Surrogate-model predictions

Within surrogate r2SCAN+rVV10, Nb (110) on a K-terminated KMgF<sub>3</sub> (001) substrate (remark: this method failed a lab check: a work of adhesion's change between two substrates) is found to have an interface separation energy of 0.34 J m-2.
Within surrogate r2SCAN+rVV10, Pm-3m MgAg(100) on Pm-3m BaSnO3(100) (remark: this method failed a lab check: work of separation) is found to have a work of separation per unit area of 2.49 J m-2.
cubic Na<sub>2</sub>S (111) on top of trigonal ThCu<sub>2</sub>P<sub>2</sub> (0001) was studied in surrogate r2SCAN+rVV10, where its work of separation per unit area equals 0.49 J m-2.
Within surrogate r2SCAN+rVV10, cubic Li<sub>2</sub>AgSb (110) on top of cubic KBr (110) is found to have a work of separation per unit area of 0.61 J m-2.
Within surrogate r2SCAN+rVV10, cubic Yb (100) on top of tetragonal Nb<sub>3</sub>B<sub>2</sub> (110) is found to have a work of separation per unit area of 2.75 J m-2.
Within surrogate r2SCAN+rVV10, P63/mmc Ti3AlC2(0001) on P63/mmc MoTe2(0001) (remark: this method failed a lab check: work of separation) is found to have a work of separation per unit area of 2.09 J m-2.
tetragonal CaO<sub>2</sub> (001) on top of eulytite-type Bi<sub>4</sub>Ge<sub>3</sub>O<sub>12</sub> (100) was studied in surrogate r2SCAN+rVV10, where its work of separation per unit area equals 0.33 J m-2.
Within surrogate r2SCAN+rVV10, I4/mcm W2B(001) on Fm-3m Ir(100) is found to have a work of separation per unit area of 7.55 J m-2.